compound; symmetry; system; method; remark; result
CsGd(NH2)4; Cc; Gd vacancy; ML-r²SCAN with HSE06 band edges; further charges may be stable; transition level above valence band (+1/0) 1.68 eV
amorphous tantalum aluminum silicon oxide (Al/(Ta+Al+Si) = 0.33, Si/(Ta+Al+Si) = 0.29); -; -; ML-r²SCAN+rVV10; a learned potential made the glass; density 4.77 g/cm³
GeSi11C12; Pm, #6; H interstitial (H_i), in the growth that favours it most; ML-r²SCAN with HSE06 band edges; further charges may be stable; formation energy with Fermi level in mid gap 2.87 eV
amorphous lanthanum scandium silicon oxide (Sc/(La+Sc+Si) = 0.2, Si/(La+Sc+Si) = 0.1); -; -; ML-r²SCAN; a learned potential made the glass; formation energy -3.47 eV/atom